Estimates for ideal, clean interfaces

{"compound": "Fm-3m Ir(100) on P4/nmm CuMnAs(001)", "method": "surrogate r2SCAN+rVV10", "work of separation [J/m²]": 5.4}
{"compound": "LiPd(10-10) on an Ag2GeS3(100) substrate", "method": "surrogate r2SCAN+rVV10", "remark": "this method failed a lab check: work of separation", "work of separation [J/m²]": 1.4}
{"compound": "titanium monoxide (20-1) on a β-Co(111) substrate", "method": "surrogate r2SCAN+rVV10", "work of separation [J/m²]": 3.5}
{"compound": "Cu3Sn(001) on a diiron boride (101) substrate", "method": "surrogate r2SCAN+rVV10", "work of separation [J/m²]": 2.6}
{"compound": "Pnma SrSnO3(010) on F-43m GaAs(110)", "method": "surrogate r2SCAN+rVV10", "work of separation [J/m²]": 1.3}
{"compound": "Fm-3m ZrN(100) on I4/m XeIF7(001)", "method": "surrogate r2SCAN+rVV10", "remark": "this method failed a lab check: work of separation", "work of separation [J/m²]": 1.3}
{"compound": "nickel monoboride (010) on a gold(111) substrate", "method": "surrogate r2SCAN+rVV10", "work of separation [J/m²]": 2.5}
{"compound": "niobium arsenide (103) on a nickel(100) substrate", "method": "surrogate r2SCAN+rVV10", "work of separation [J/m²]": 3.3}
{"compound": "Cmce BaB2Se6(001) on P-4m2 AlGaAs2(100) [zincblende (110)]", "method": "surrogate r2SCAN+rVV10", "work of separation [J/m²]": 0.3}
{"compound": "TmTl(100) on a hafnium diboride (11-20) substrate", "method": "surrogate r2SCAN+rVV10", "work of separation [J/m²]": 3.5}
{"compound": "erbium oxyselenide (01-11) on a bismuth tetratitanate (100) substrate", "method": "surrogate r2SCAN+rVV10", "work of separation [J/m²]": 0.5}
{"compound": "Ni3Sn4(100) on a terbium(0001) substrate", "method": "surrogate r2SCAN+rVV10", "work of separation [J/m²]": 3.4}
{"compound": "AuSn(0001) on a silicon ditelluride (0001) substrate", "method": "surrogate r2SCAN+rVV10", "work of separation [J/m²]": 1.1}
{"compound": "HoHg(100) on a magnesium iodide (0001) substrate", "method": "surrogate r2SCAN+rVV10", "remark": "this method failed a lab check: work of separation", "work of separation [J/m²]": 0.5}
{"compound": "Ti2GaC(0001) on a cubic gallium nitride (110) substrate", "method": "surrogate r2SCAN+rVV10", "remark": "this method failed a lab check: work of separation", "work of separation [J/m²]": 3.6}
{"compound": "Fm-3m Al(100) on P63mc Ru7B3(10-10)", "method": "surrogate r2SCAN+rVV10", "work of separation [J/m²]": 4.4}